Approximate values: calculated results with some random noise added.

With approximate r2SCAN with hybrid band edges, the electron tunneling barrier for a-Ti0.6Hf0.4O2 on Si (remark: a learned potential made the glass; this method failed its lab check) is 0.22 eV.
System: Cu(001)/LaAlO3(10−14); functional: approximate r2SCAN+rVV10 with HSE06 band edges; n-type Schottky barrier height: 1.6 eV.
At the approximate r2SCAN with HSE06 band edges level, the n-type Schottky barrier height for Pt2Si on diamond(110) (remark: this method failed its lab check) is 3.9 eV.
For a VRh3 contact on GaN(10-10) (remark: this method failed its lab check), the n-type Schottky barrier height at the approximate r2SCAN with HSE06 band edges level of theory is about 1.09 eV.
For an YH2 contact on InP(001) (remark: this method failed its lab check), the n-type Schottky barrier height at the approximate r2SCAN with HSE06 band edges level of theory is about -0.07 eV.
Here the n-type Schottky barrier height for a HfCo2 contact on GaN(000-1) (remark: this method failed its lab check) is given by approximate r2SCAN with HSE06 band edges as 1.04 eV.
In approximate r2SCAN with HSE06 band edges, the n-type Schottky barrier height associated with a V3Pd contact on BP(110) (remark: this method failed its lab check) is 1.8 eV.
For a system consisting of a WC contact on β-Ga2O3(010) (remark: this method failed its lab check), the approximate r2SCAN with HSE06 band edges n-type Schottky barrier height is about 0.90 eV.
The predicted n-type Schottky barrier height for the Mo(110)/monolayer SnSe contact (remark: the sheet didn't stay whole; this method failed a lab check: a barrier's change between two contacts, against spectra), using approximate r2SCAN+rVV10 with HSE06 band edges, is 0.59 eV.
As for a Ta2Si contact on Si(001), with segregated S (remark: this method failed its lab check), the n-type Schottky barrier height with approximate r2SCAN with HSE06 band edges comes out at about 0.41 eV.
At the approximate r2SCAN with HSE06 band edges level, the n-type Schottky barrier height for a La2Ni3 contact on CdZnTe2(001) (remark: this method failed its lab check) is about -0.44 eV.
Entry for a Ca contact on N-terminated diamond(110) (remark: this method failed its lab check): approximate r2SCAN with HSE06 band edges n-type Schottky barrier height = about 1.78 eV.
